Surrogate-model predictions

Within ML-estimated r2SCAN+rVV10, K2Te(110) grown on TiPtGe(110) is found to have an ideal work of separation of 1.09 J m-2.

Within ML-estimated r2SCAN+rVV10, MgPd(110) grown on TeO2(101) (remark: this method failed a lab check: work of separation) is found to have an ideal work of separation of 1.85 J m-2.

Ag2F(01-11) grown on Ag(110) was studied in ML-estimated r2SCAN+rVV10, where its ideal work of separation equals 1.56 J m-2.

Within ML-estimated r2SCAN+rVV10, I4/mmm TiAl3(001) on Pm-3n Nb3Au(110) is found to have an ideal work of separation of 3.89 J m-2.

P63/mcm Zr5Si3(10-10) on Pm-3m ScAl3(100) was studied in ML-estimated r2SCAN+rVV10, where its ideal work of separation equals 3.15 J m-2.

Nb2Se(001) grown on LaZn(110) was studied in ML-estimated r2SCAN+rVV10, where its ideal work of separation equals 1.46 J m-2.

Within ML-estimated r2SCAN+rVV10, Cu(110) grown on orthorhombic CaSnO3(010) (remark: this method failed a lab check: work of separation) is found to have an ideal work of separation of 1.69 J m-2.

cubic CdSe(110) grown on Ca2Si(100) was studied in ML-estimated r2SCAN+rVV10, where its ideal work of separation equals 1.22 J m-2.

Within ML-estimated r2SCAN+rVV10, Ta2N(10-10) grown on monoclinic BiVO4(010) (remark: this method failed a lab check: work of separation) is found to have an ideal work of separation of 2.9 J m-2.

Pt(110) grown on K(111) was studied in ML-estimated r2SCAN+rVV10, where its ideal work of separation equals 2.05 J m-2.

Within ML-estimated r2SCAN+rVV10, Hf(0001) on CaTiO3(100) (remark: this method failed a lab check: a work of adhesion's change between two substrates) is found to have an ideal work of separation of 2.59 J m-2.

Within ML-estimated r2SCAN+rVV10, Nb(100) grown on MgF2(101) (remark: this method failed a lab check: work of separation) is found to have an ideal work of separation of 0.85 J m-2.

Fm-3m Au(110) on Fd-3m HfW2(110) was studied in ML-estimated r2SCAN+rVV10, where its ideal work of separation equals 4.37 J m-2.

Pm-3m TiRe(100) on Fm-3m K2PtCl6(100) was studied in ML-estimated r2SCAN+rVV10 (remark: this method failed a lab check: work of separation), where its ideal work of separation equals 0.93 J m-2.

Within ML-estimated r2SCAN+rVV10, hexagonal BN(0001) grown on BaMg2As2(10-11) is found to have an ideal work of separation of 0.31 J m-2.

Within ML-estimated r2SCAN+rVV10, Nb5N6(10-10) grown on HfB12(100) is found to have an ideal work of separation of 4.2 J m-2.